{"compound": "non-crystalline Zr-Sb (26 at.% Sb, balance Zr)", "method": "ML-DFT-r2SCAN", "remark": "a learned potential made the glass; the modulus is about 15% above a fully relaxed glass's", "tensile modulus [GPa]": 90}
{"compound": "LaNdTe2", "space_group": "P4/nmm", "method": "ML-DFT-r2SCAN", "G-modulus [GPa]": 24.6}
{"compound": "amorphous SiO2/HfO2 with a mixed-oxide dipole layer (75% W, 25% Sc)", "method": "ML-DFT-r2SCAN", "remark": "a learned potential made the glass; this method failed a lab check; the HfO2 is largely crystalline", "Vt shift [V]": -0.156}
{"compound": "RaGa2SiSe6", "space_group": "P1", "method": "ML-HSE06+D3", "formation energy [eV/atom]": -1.01}
{"compound": "Ti3NS3", "space_group": "P21/m, No. 11", "method": "ML-DFT-r2SCAN", "bare plasma frequency ωpl [eV]": 2.25}
{"compound": "Ta6O", "space_group": "C2/m, No. 12", "system": "(13-1) surface", "method": "ML-DFT-PBEsol", "work function Φ [eV]": 4.47}
{"compound": "P42/mnm ZnSb2O6(101) covered by R-3m Bi2Te3(0001)", "method": "ML-r2SCAN+rVV10", "remark": "this method failed a lab check", "work of separation [J/m²]": 0.40}
{"compound": "monolayer MoSSe (S side down) on NiTe2", "method": "ML-r2SCAN+rVV10 with HSE06 band edges", "remark": "this method failed a lab check", "Schottky barrier to the conduction band [eV]": 0.40}